Machine-learning estimates, not calculations

We ran surrogate HSE06 on Fe on In's site next to Zr on In's site in bixbyite In2O3 in Ia-3 (remark: shallow levels aren't counted) and found that its CBM-referenced depth of ε(+1/0) is 0.57 eV.
We ran ML-estimated HSE06 on Be on In's site next to Sr on In's site in cubic InP in F-43m and found that its binding energy of the 0 complex is 0.71 eV.
We ran surrogate HSE06 on the P_C-Mn_i pair in cubic diamond (C) and found that its binding energy (positive if they attract) (P_C(0) + Mn_i(-1) → P_C–Mn_i(-1)) is 2.22 eV.
We ran estimated HSE06 on B occupying one Hf site immediately neighbouring one Li atom in an interstitial position in HfO2 in Pca21 and found that its binding energy (positive if they attract) (B_Hf(-3) + Li_i(+1) → B_Hf–Li_i(-2)) is 2.02 eV.